These calculated values have been blurred a little, so none is exact.

For Cl migration by the interstitial mechanism in Ga2O3 (C2/m, β-phase, charge -1), the activation barrier for 3D migration (upper bound) expected from approximate r2SCAN meta-GGA is 2.4 eV.
Here the upper limit on E_mig for (0 1 0) in-plane diffusion for Ni migration by the interstitial mechanism in HfO2 (Pca21, polar orthorhombic, charge +2, unpaired electrons: 2) is given by approximate r2SCAN meta-GGA as 2.90 eV.
Going by approximate r2SCAN meta-GGA, the activation barrier for 3D migration (upper bound) for Au migration by the interstitial mechanism in Ga2O3 (C2/m, β-phase, charge +1) should be 2.15 eV.
Turning to interstitial Ta (Ta_i) diffusion in zircon-type hafnium silicate (q = +5), the approximate r2SCAN meta-GGA activation barrier for 3D migration (upper bound) amounts to about 2.0 eV.
For interstitial Ta (Ta_i) diffusion in monoclinic zirconium dioxide (q = +5) (remark: The lowest form's or the saddle's largest moves, in the smaller cell and then in HSE06, add up to over 0.8 Å, so HSE06's value is less sure), we find the approximate r2SCAN meta-GGA upper limit on E_mig for (0 1 0) in-plane diffusion to be about 2.60 eV.
The table lists the approximate r2SCAN meta-GGA activation barrier for 3D migration (upper bound) for H migration by the interstitial mechanism in TiSi2 (Fddd, C54) as 0.11 eV.
The value we adopt for the approximate r2SCAN meta-GGA activation barrier for 3D migration (upper bound) of interstitial Br (Br_i) diffusion in tetragonal tin monoxide (q = +1) is 2.7 eV.
In the approximate r2SCAN meta-GGA description of Al migration by the interstitial mechanism in InGaAs2 (P-4m2, ordered zinc-blende, charge +3), the activation barrier for 3D migration (upper bound) is 1.6 eV.
The approximate r2SCAN meta-GGA number for the activation barrier for 3D migration (upper bound) of interstitial As (As_i) diffusion in rutile tin dioxide (q = +5) is about 2.10 eV.
For Pd migration by the interstitial mechanism in HfSiO4 (I41/amd, zircon-type, charge 0), the activation barrier for 3D migration (upper bound) expected from approximate r2SCAN meta-GGA is 2.76 eV.
The activation barrier for 3D migration (upper bound) for Br migration by the interstitial mechanism in Ga2O3 (C2/m, β-phase, charge -1) (remark: In r2SCAN a form with the displaced host atom further from the guest, or the host further rearranged, lies up to 0.2 eV below the lowest compact form), according to approximate r2SCAN meta-GGA, is 3.2 eV.
